Estimates from a network trained on simulations for known or invented materials (not simulated directly).

crystal & symmetry & functional & electronic band gap at the r2SCAN level without SOC [eV] \\
\hline
BaLa2SiN4 & Cmcm & ML-r²SCAN & 1.15 \\
monoclinic Ca$_2$YPN$_4$ & P2/m, monoclinic & ML-r²SCAN & 1.46 \\
rhombohedral SbI$_2$F & R3m, rhombohedral & ML-r²SCAN & 1.93 \\
orthorhombic ordered Hg$_{0.5}$Zn$_{0.5}$Te & Pmn2$_1$, orthorhombic & ML-r²SCAN & 0.46 \\